amorphous tantalum aluminum lanthanum silicon oxide (Al/(Ta+Al+La+Si) = 0.36, La/(Ta+Al+La+Si) = 0.17, Si/(Ta+Al+La+Si) = 0.07) by ML-DFT (r2SCAN) (remark: a learned potential made the glass) → formation energy -3.2 eV atom⁻¹
Y2ZrP3 (space group I4/mmm, #139) by ML-DFT (r2SCAN) → plasma frequency 4.3 eV